Surrogate-model predictions

{"compound": "monoclinic HfO2", "system": "Lu_Hf-C_i pair", "method": "ML-HSE06", "remark": "shallow levels aren't counted", "+3/0 transition level relative to the CBM (downward) [eV]": 2.62}